Estimates for ideal, clean interfaces

Compound  Theory  Remark  Work of separation [J/m²]
interface between TiN(001) and Hf-ended SrHfO3(010) (orthorhombic perovskite type)  surrogate r2SCAN+rVV10  this method failed a lab check: a work of adhesion's change between two substrates  2.43